Q: What does ML-r2SCAN+rVV10 give for Hf–Zr–O–N glass (28.7 at.% Hf, 5.5 at.% Zr, 60.5 at.% O and 5.3 at.% N) (remark: a learned potential made the glass)?
A: The modulus of elasticity is 153 GPa.

Task: estimate the ML-r2SCAN+rVV10 result for HfTeSe glass (atomic ratio Hf:Te:Se = 63:20:17) (remark: a learned potential made the glass).
Answer: modulus of elasticity 81 GPa

Task: estimate the ML-r²SCAN result for NiAlPN glass (atomic ratio Ni:Al:P:N = 66:4:5:25) (remark: a learned potential made the glass; the modulus is about 15% above a fully relaxed glass's).
Answer: modulus of elasticity 123 GPa

Q: What does ML-r2SCAN+rVV10 give for La26.1Ca17.4O56.5 glass (remark: a learned potential made the glass)?
A: The modulus of elasticity is 70 GPa.